Co2Ga2Ge3 (C2/m)
functional: ML-r2SCAN, quasi-harmonic to first order
direction-averaged linear expansion coefficient αL(300 K) computed with the r2SCAN functional: 13.5 ×10⁻⁶ K⁻¹

potassium strontium carbonate fluoride (KSr(CO3)F) (P-6m2)
functional: ML-r2SCAN, quasi-harmonic to first order
direction-averaged linear expansion coefficient αL(300 K) computed with the r2SCAN functional: 21.0 ×10⁻⁶ K⁻¹

Ba2Ga3Ge (P-6m2)
functional: ML-r2SCAN, quasi-harmonic to first order
direction-averaged linear expansion coefficient αL(300 K) computed with the r2SCAN functional: 15.5 ×10⁻⁶ K⁻¹

Al3In3Sb5As (P-1)
functional: ML-r2SCAN, quasi-harmonic to first order
direction-averaged linear expansion coefficient αL(300 K) computed with the r2SCAN functional: 5.8 ×10⁻⁶ K⁻¹

KU2P3O14 (Pbcn)
functional: ML-r2SCAN
mean linear CTE at 300 K: 8.4 ×10⁻⁶ K⁻¹

Ba2NdMo6 (P3m1)
functional: ML-r2SCAN
mean linear CTE at 300 K: 10.0 ×10⁻⁶ K⁻¹

ScTi5Se8O (P63/mmc)
functional: ML-r2SCAN
mean linear CTE at 300 K: 12.0 ×10⁻⁶ K⁻¹

MnSiO4 (Cmmm)
functional: ML-r2SCAN, quasi-harmonic to first order
direction-averaged linear expansion coefficient αL(300 K) computed with the r2SCAN functional: 4.8 ×10⁻⁶ K⁻¹

Sr2Ni4InAs3 (P-4m2)
functional: ML-r2SCAN+rVV10
mean linear CTE at 300 K: 14.5 ×10⁻⁶ K⁻¹

La2Co3B12Rh (Immm)
functional: ML-r2SCAN, quasi-harmonic to first order
direction-averaged linear expansion coefficient αL(300 K) computed with the r2SCAN functional: 6.6 ×10⁻⁶ K⁻¹

BaPdC2 (Pnma)
functional: ML-r2SCAN, quasi-harmonic to first order
direction-averaged linear expansion coefficient αL(300 K) computed with the r2SCAN functional: 10.3 ×10⁻⁶ K⁻¹

C8H20AlNO (P-1)
functional: ML-r2SCAN
mean linear CTE at 300 K: 27.3 ×10⁻⁶ K⁻¹

Ba2InAsTe2 (Pnma)
functional: ML-r2SCAN+rVV10, quasi-harmonic to first order
direction-averaged linear expansion coefficient αL(300 K) computed with the r2SCAN functional: 15.2 ×10⁻⁶ K⁻¹

Ca2Al2In (C2/c)
functional: ML-r2SCAN, quasi-harmonic to first order
direction-averaged linear expansion coefficient αL(300 K) computed with the r2SCAN functional: 15.8 ×10⁻⁶ K⁻¹

ZrRuP (Pnma)
functional: ML-r2SCAN
mean linear CTE at 300 K: 7.8 ×10⁻⁶ K⁻¹

YMg14Nb (Amm2)
functional: ML-r2SCAN
mean linear CTE at 300 K: 18.0 ×10⁻⁶ K⁻¹

tantalum carbide (TaC) (P-6)
functional: ML-r2SCAN, quasi-harmonic to first order
direction-averaged linear expansion coefficient αL(300 K) computed with the r2SCAN functional: 4.9 ×10⁻⁶ K⁻¹

Ti2CoNi (Cmc21)
functional: ML-r2SCAN
mean linear CTE at 300 K: 9.5 ×10⁻⁶ K⁻¹

Cr4O(PO4)2 (P63/m)
functional: ML-r2SCAN, quasi-harmonic to first order
direction-averaged linear expansion coefficient αL(300 K) computed with the r2SCAN functional: 6.4 ×10⁻⁶ K⁻¹

cobalt ditelluride (CoTe2) (Pnnm)
functional: ML-r2SCAN, quasi-harmonic to first order
direction-averaged linear expansion coefficient αL(300 K) computed with the r2SCAN functional: 12.7 ×10⁻⁶ K⁻¹

ScNi2Cu (P4/mmm)
functional: ML-r2SCAN, quasi-harmonic to first order
direction-averaged linear expansion coefficient αL(300 K) computed with the r2SCAN functional: 12.5 ×10⁻⁶ K⁻¹

Li2Sc2Ge2WO11 (P21)
functional: ML-r2SCAN
mean linear CTE at 300 K: 9.0 ×10⁻⁶ K⁻¹

Zr5Co3 (Im-3m)
functional: ML-r2SCAN, quasi-harmonic to first order
direction-averaged linear expansion coefficient αL(300 K) computed with the r2SCAN functional: 8.3 ×10⁻⁶ K⁻¹

UCrC2 (Pnma)
functional: ML-r2SCAN, quasi-harmonic to first order
direction-averaged linear expansion coefficient αL(300 K) computed with the r2SCAN functional: 6.1 ×10⁻⁶ K⁻¹

Ir20Au3B6 (Fm-3m)
functional: ML-r2SCAN
mean linear CTE at 300 K: 8.0 ×10⁻⁶ K⁻¹

barium orthotellurate (Ba3TeO6) (R3)
functional: ML-r2SCAN+U
mean linear CTE at 300 K: 8.7 ×10⁻⁶ K⁻¹

LiGaAl (F-43m)
functional: ML-r2SCAN, quasi-harmonic to first order
direction-averaged linear expansion coefficient αL(300 K) computed with the r2SCAN functional: 20.2 ×10⁻⁶ K⁻¹

Hf4Bi2B8PdN9 (R-3m)
functional: ML-r2SCAN, quasi-harmonic to first order
direction-averaged linear expansion coefficient αL(300 K) computed with the r2SCAN functional: 5.8 ×10⁻⁶ K⁻¹

Na5Ca4(AsO4)4F (I-4)
functional: ML-r2SCAN, quasi-harmonic to first order
direction-averaged linear expansion coefficient αL(300 K) computed with the r2SCAN functional: 17.9 ×10⁻⁶ K⁻¹

rubidium cadmium fluoride (RbCdF3) (Pm-3m)
functional: ML-r2SCAN, quasi-harmonic to first order
direction-averaged linear expansion coefficient αL(300 K) computed with the r2SCAN functional: 16.1 ×10⁻⁶ K⁻¹

TaPd (P4/nmm)
functional: ML-r2SCAN
mean linear CTE at 300 K: 7.5 ×10⁻⁶ K⁻¹

YSn2Ge (P4/mmm)
functional: ML-r2SCAN, quasi-harmonic to first order
direction-averaged linear expansion coefficient αL(300 K) computed with the r2SCAN functional: 19.8 ×10⁻⁶ K⁻¹